These calculated values have been blurred a little, so none is exact

formula	space group	system	functional	binding energy (positive if they attract) (Ca_Hf(-2) + N_O(+2) → Ca_Hf–N_O(0)) [eV]
monoclinic HfO2	P21/c, No. 14	Hf-site Ca complexed with O-site N (Ca_{Hf}–N_{O})	approximate HSE06	1.51